| crystal | space group | theory | elastic constant C<sub>33</sub> [GPa] |
|---|---|---|---|
| AlRhBa | C2/m | ML-r2SCAN meta-GGA | 55 |
| Ga<sub>3</sub>Mn<sub>2</sub>RhIn<sub>3</sub> | P-62m | ML-r2SCAN meta-GGA | 126 |
| CdHg<sub>3</sub>Ta<sub>18</sub>Ti<sub>2</sub> | P4mm | ML-r2SCAN meta-GGA | 205 |
| BeNb<sub>5</sub>Si<sub>2</sub> | I4/mcm | ML-r2SCAN meta-GGA | 327 |
| CuV<sub>9</sub>Mg<sub>2</sub> | P4/mmm | ML-r2SCAN meta-GGA | 165 |
| In<sub>4</sub>Sc<sub>4</sub>SeO<sub>11</sub> | R3m | ML-r2SCAN meta-GGA | 207 |
| Yb<sub>2</sub>DyPrS<sub>6</sub> | P2<sub>1</sub>/m | ML-r2SCAN+rVV10 | 120 |
| PtPd<sub>2</sub>Sb | P4/mmm | ML-r2SCAN meta-GGA | 215 |
| Ag<sub>2</sub>PtTiSr<sub>8</sub> | P2/m | ML-r2SCAN meta-GGA | 32 |
| Zr3Mn2ZnAsIr5Pd | Cmcm | ML-r2SCAN meta-GGA | 289 |
| Ir<sub>2</sub>LaSrGe<sub>4</sub> | Amm2 | ML-r2SCAN meta-GGA | 157 |
| HgSrF<sub>4</sub> | Cmc2<sub>1</sub> | ML-r2SCAN+U | 92 |